A machine-learned model estimated all of the following values to approximate the stated functional; they are not calculations or measurements. Some random noise has been added.

The relaxed interfacial work of separation obtained with ML-estimated r2SCAN for Na(110) deposited over 13.1 F atoms per square nanometre on BaO(001) (remark: not checked against measurements) is 0.8 J/m2.
For Pd(001) deposited over C at an areal density of 1.6 nm^-2 on W-ended W2B(001) (remark: this method has passed no lab check, and failed one on pairs that react), ML-estimated r2SCAN+rVV10 gives the interfacial work of separation (both surfaces relaxed, impurity retained by the one that binds it more strongly) as 5.46 J/m2.
System: the Cu3Au(111)/C49-structured TiSi2(111) interface after the addition of 11.7 atoms/nm² of N (remark: not checked against measurements); functional: ML-estimated r2SCAN; relaxed interfacial work of separation: 1.1 J/m2.
ML-estimated r2SCAN predicts the relaxed work of separation (impurity left on the energetically preferred surface) for an overlayer of Au(111) on NaF(001) with Ti at a dose of 1.1e15 cm^-2 at the buried interface (remark: not checked against measurements) to be 0.9 J/m2.
With the ML-estimated r2SCAN functional, the film-substrate work of separation (including relaxation, with the impurity remaining on the surface where it is more stable) for Ti5Si3(10-10) covered first with 5.9 Cr atoms per square nanometre and then with W(110) (remark: not checked against measurements) works out to 4.0 J/m2.
